A fitted model's guesses for possibly hypothetical materials (not first-principles results).

Ca2MgCu3Ga4 [P-4m2, tetragonal]; ML-r²SCAN; interband ε2 (0.75 eV): 36
Ca4Sb2O(001) [I4/mmm] on Mo(110) [Im-3m]; ML-r2SCAN+rVV10; shortest distance across: 2.8 Å